These calculated values have been blurred a little, so none is exact.

The CBO (ZnSe relative to CaF2) obtained with approximate r2SCAN+rVV10 with HSE06 band edges for F-43m ZnSe(110) on Fm-3m CaF2(110) is -1.99 eV.
Going by approximate r2SCAN+rVV10 with HSE06 band edges, the CBO (CsF relative to ZnS) for cubic CsF(100)/cubic ZnS(110) should be about 2.7 eV.
The approximate r2SCAN+rVV10 with HSE06 band edges CBO (Y3Al5O12 relative to PbS) for cubic Y3Al5O12(110)/cubic PbS(110) is 2.99 eV.
Q: What is the approximate r2SCAN+rVV10 with HSE06 band edges CBO (SrCN2 relative to SrCuAs) for rhombohedral SrCN2(01-12)/hexagonal SrCuAs(10-10)? A: about 1.55 eV.
For the CBO (CaCrO4 relative to CuGaS2) for I41/amd CaCrO4(100) on I-42d CuGaS2(101), the approximate r2SCAN+rVV10 with HSE06 band edges value is -1.5 eV.
The approximate r2SCAN+rVV10 with HSE06 band edges CBO (Al4C3 relative to Ca2PI) for rhombohedral Al4C3(0001)/rhombohedral Ca2PI(0001) is 0.9 eV.
The value we adopt for the approximate r2SCAN+rVV10 with HSE06 band edges CBO (BN relative to BaMg2P2) of cubic BN(110)/trigonal BaMg2P2(10-11) is 1.36 eV.
System: cubic Mg2Si(111)/hexagonal BaAgP(0001); functional: approximate r2SCAN+rVV10 with HSE06 band edges; CBO (Mg2Si relative to BaAgP): -0.82 eV.
If you need the CBO (CdTe relative to C) for F-43m CdTe(110) on Fd-3m C(111), approximate r2SCAN+rVV10 with HSE06 band edges gives -3.6 eV.
Approximate r2SCAN+rVV10 with HSE06 band edges predicts the CBO (Ba2SnO4 relative to RuS2) for tetragonal Ba2SnO4(001)/cubic RuS2(100) to be about 3.35 eV.
We report the approximate r2SCAN+rVV10 with HSE06 band edges CBO (Sr3SiO relative to Sr2GeSe4) for orthorhombic Sr3SiO(100)/orthorhombic Sr2GeSe4(010) as 0.7 eV.
